Learned estimates of DFT results for materials that may not exist.

ML-r2SCAN gives TlTh3C (space group Pm-3m, cubic) a mean linear thermal expansion at 300 K of 7.7 ppm/K.
ML-r2SCAN, quasi-harmonic to first order gives Pt6RuPd3Ni2Y12 (space group Cm, monoclinic) a mean linear thermal expansion at 300 K by r2SCAN of 10.6 10⁻⁶/K.
ML-r2SCAN, quasi-harmonic to first order predicts that Os12Ga4Zn14Sc11 (space group Cmcm, orthorhombic) has a mean linear thermal expansion at 300 K by r2SCAN of 9.6 10⁻⁶/K.
ML-r2SCAN, quasi-harmonic to first order predicts that Dy3Sc3Cd3Se8S4 (space group Pnma) has a mean linear thermal expansion at 300 K by r2SCAN of 9.6 10⁻⁶/K.
ML-r2SCAN predicts that Al2Cu2TeS3 (space group C2, monoclinic) has a mean linear thermal expansion at 300 K of 8.9 ppm/K.
ML-r2SCAN, quasi-harmonic to first order gives Fe2MoSc2 (space group Cm, monoclinic) a mean linear thermal expansion at 300 K by r2SCAN of 9.0 10⁻⁶/K.
ML-r2SCAN, quasi-harmonic to first order gives AlNi4Fe (space group C2/m, monoclinic) a mean linear thermal expansion at 300 K by r2SCAN of 11.1 10⁻⁶/K.
ML-r2SCAN, quasi-harmonic to first order predicts that Pt3Ag3Ni2Ga6Ta12 (space group R-3m, rhombohedral) has a mean linear thermal expansion at 300 K by r2SCAN of 7.9 10⁻⁶/K.
ML-r2SCAN gives PtPd11V2Nb3Ta6 (space group P4mm, tetragonal) a mean linear thermal expansion at 300 K of 8.3 ppm/K.
ML-r2SCAN, quasi-harmonic to first order gives Nb2Ni2O7 (space group R3, rhombohedral) a mean linear thermal expansion at 300 K by r2SCAN of 6.4 10⁻⁶/K.
ML-r2SCAN, quasi-harmonic to first order predicts that AlCu8 (space group I4/mmm, tetragonal) has a mean linear thermal expansion at 300 K by r2SCAN of 14.7 10⁻⁶/K.
ML-r2SCAN+rVV10, quasi-harmonic to first order gives La2Ba3Sb4 (space group P2_1/m, monoclinic) a mean linear thermal expansion at 300 K by r2SCAN of 12.3 10⁻⁶/K.
ML-r2SCAN, quasi-harmonic to first order predicts that Al2Pd5 (space group P4/m, tetragonal) has a mean linear thermal expansion at 300 K by r2SCAN of 12.1 10⁻⁶/K.
ML-r2SCAN, quasi-harmonic to first order gives MgSc2S4 (space group Imma) a mean linear thermal expansion at 300 K by r2SCAN of 8.5 10⁻⁶/K.
ML-r2SCAN, quasi-harmonic to first order gives Fe16Sc6Sb7 (space group P2_1/m, monoclinic) a mean linear thermal expansion at 300 K by r2SCAN of 11.4 10⁻⁶/K.
ML-r2SCAN, quasi-harmonic to first order gives PtPdScCa (space group F-43m, cubic) a mean linear thermal expansion at 300 K by r2SCAN of 15.4 10⁻⁶/K.
ML-r2SCAN, quasi-harmonic to first order predicts that Ir7Be12Ta (space group P-1, triclinic) has a mean linear thermal expansion at 300 K by r2SCAN of 7.1 10⁻⁶/K.
ML-r2SCAN, quasi-harmonic to first order gives GaAuAg3 (space group Pnma, orthorhombic) a mean linear thermal expansion at 300 K by r2SCAN of 21.0 10⁻⁶/K.
ML-r2SCAN predicts that MgZr5GaAgBi4 (space group Cmmm) has a mean linear thermal expansion at 300 K of 11.9 ppm/K.
ML-r2SCAN predicts that Gd3Al4Si2O4N7 (space group P4bm) has a mean linear thermal expansion at 300 K of 4.4 ppm/K.
ML-r2SCAN, quasi-harmonic to first order predicts that FeSi4Ga (space group C2/m, monoclinic) has a mean linear thermal expansion at 300 K by r2SCAN of 8.0 10⁻⁶/K.
ML-r2SCAN, quasi-harmonic to first order predicts that YGd3O6 (space group Cmc2_1, orthorhombic) has a mean linear thermal expansion at 300 K by r2SCAN of 8.9 10⁻⁶/K.
ML-r2SCAN, quasi-harmonic to first order predicts that LiMg6Ti5HgB10 (space group P-6m2) has a mean linear thermal expansion at 300 K by r2SCAN of 11.3 10⁻⁶/K.
ML-r2SCAN, quasi-harmonic to first order predicts that AlFeCr2 (space group F-43m, cubic) has a mean linear thermal expansion at 300 K by r2SCAN of 12.1 10⁻⁶/K.